Estimates, from a fitted model

# ML-estimated lattice constant a [ångströms]; ML-estimated Hill shear modulus [GPa]; ML-estimated coefficient of linear thermal expansion [10⁻⁶ K⁻¹]; ML-estimated atomic volume [Å³]
R-3m Er2GePd3 = 5.84 47.8 13.0 18.16
P63/mmc K3AlSi2O7 = 7.3 36.2 12.6 14.64
P-6m2 CsV14Si18O40 = 6.23 80 7.6 11.15
Im-3m Cr0.3Mn0.7 = 5.28 78 17.3 12.34
Im-3 Yb0.9212Pd0.0188Fe4Sb12.07 = 9.5 53 13.3 22.2
Im-3 SmTa4Cu3O12 = 7.7 79 6.6 11.84
R-3m TiMoF = 4.43 65 9.3 13.69
P42/mnm Ce2Ti2Pb = 7.2 27.6 11.4 25.5
P-3m1 MnMg2As2 = 4.23 35.1 14.0 20.8
P-62m PIr0.5Fe1.5 = 6.7 91 11.2 11.81
ordered Si0.5Sn0.5S2 (I-4) = 5.52 13.2 11.1 24.4
P4/nmm PrFe0.316Ni0.474Bi1.98 = 5.43 27.6 14.9 26.1
R-3c Cs4Cr21S25 = 8.5 26.5 19.5 19.53
I4/mmm Ba2CuO2I2 = 4.32 17.9 20.4 25.9
R-3m RbLaSeS = 4.36 21.8 15.4 31.9
Fd-3m MgGa1.96Bi0.04O4 = 8.7 84 6.8 10.26